| formula | space group | case | method | remark | result |
|---|---|---|---|---|---|
| Sr₂(BO₃)F | Pnma, #62 | at 300 K | ML-DFT-r2SCAN | - | median mean free path (MFP) of heat-conducting phonons 13 nm |
| NbCr2 on 3C-SiC(110) | - | - | ML-r2SCAN with HSE06 band edges | this method failed a lab check | p-type barrier height 1.8 eV |
| Ca₈Si₇Sn₁₆BiP₃₂ | R3̄m, #166 | - | ML-DFT-r2SCAN | - | volume-specific absorption cross-section σ_abs/V of a small sphere in H₂O (700–1350 nm) 2.0 μm²/μm³ |
| NbWZn₁₄ | P4/mmm, #123 | - | ML-DFT-r2SCAN | - | max. plasma freq. 4.5 eV |
| CsRbIn2Te4 | P4/nbm | - | ML-r2SCAN+rVV10 | - | Young's modulus (Y) 28 GPa |
| Ca3Pt8Si | R3m | - | ML-DFT-r2SCAN | - | unscreened Drude plasma energy 3.7 eV |
| Ti₄Mn₃SbRh₂ | P4/nmm, #129 | - | ML-DFT-r2SCAN | - | volume per atom 15 A^3/atom |
| Gd₂Sn₂PbSeO₁₁ | Fd3̄m, #227 | - | ML-DFT-HSE06 | - | estimated band gap including spin-orbit coupling 3.3 eV |
| RbZr₂(AsO₄)₃ | P2₁, #4 | at 300 K | ML-DFT-r2SCAN | - | upper cut-off frequency enclosing 90% of the integrated spectral thermal conductivity κ(ω) 320 cm^-1 |
| Zn5InFe9Pt12Pb3 | P321 | - | ML-DFT-r2SCAN | - | largest local moment 3.3 μB |
| Y₂Zn₂Hg | P4/mbm, #127 | - | ML-DFT-r2SCAN | - | second-order elastic constant C44 53 GPa |
| Hf₅PtSb₃ | P6₃/mcm, #193 | - | ML-DFT-r2SCAN | - | imaginary part of the interband dielectric function at 0.75 eV 45 |